# Estimates from a network trained on simulations for possibly hypothetical materials (not first-principles results)

(2 0 1) Rb₂KUO₄ surface in C2/m, from the bulk band edges by ML-HSE -> VBM depth below vacuum 2.90 eV
(0 1 0) LaCl₃ surface in Cmcm, from the bulk band edges by ML-HSE -> VBM depth below vacuum 8.49 eV
(1 1 0) Sr₂V₂O₇ surface in C2/m, from the bulk band edges by ML-HSE -> VBM depth below vacuum 7.34 eV
(112̄3) BiF₃ surface in R3̄c, from the bulk band edges by ML-r²SCAN -> VBM depth below vacuum 7.47 eV
(21̄1̄3) SrPtF₆ surface in R3̄, from the bulk band edges by ML-HSE -> VBM depth below vacuum 9.41 eV
(1 1 2) La₂TiS₅ surface in Pnma, from the bulk band edges by ML-HSE -> VBM depth below vacuum 5.58 eV
(1 3 1) K₃Y₂(BO₃)₃ surface in Amm2, from the bulk band edges by ML-HSE -> VBM depth below vacuum 5.83 eV
(1 1 2̄) Tl₂S₃ surface in C2/c, from the bulk band edges by ML-r²SCAN+rVV10 -> VBM depth below vacuum 4.84 eV
(0 0 1) Sr₂La₃YSn₂N₈ surface in P4/n, from the bulk band edges by ML-HSE -> VBM depth below vacuum 3.37 eV
(0 0 1) Sr₂SiS₄ surface in P2₁/m, from the bulk band edges by ML-HSE -> VBM depth below vacuum 4.84 eV
UO2(OH)2 in Cmce, (100) surface, from the bulk band edges by ML-HSE -> VBM depth below vacuum 8.10 eV
Sr2CuTaO6 in I4/m, (210) surface, from the bulk band edges by ML-HSE -> VBM depth below vacuum 7.36 eV
(0 0 1) CaTm₂O₄ surface in Pnma, from the bulk band edges by ML-r²SCAN (remark: 4f levels left out) -> VBM depth below vacuum 6.01 eV
(101̄4) NaDyS₂ surface in R3̄m, from the bulk band edges by ML-r²SCAN+rVV10 (remark: 4f levels left out) -> VBM depth below vacuum 5.46 eV
(1 0 1) Sn₂F₇ surface in P2₁/m, from the bulk band edges by ML-HSE -> VBM depth below vacuum 9.11 eV
Cd2BiVO6 in Cmc21, (100) surface, from the bulk band edges by ML-r²SCAN -> VBM depth below vacuum 6.88 eV